Values estimated by a neural network for possibly hypothetical materials (not first-principles results):

We ran ML-DFT (r2SCAN) on Ce4Ta6Cu3NiPt6 (P63/mmc) and found that its absorptive part of the interband relative permittivity at 0.5 eV is 80.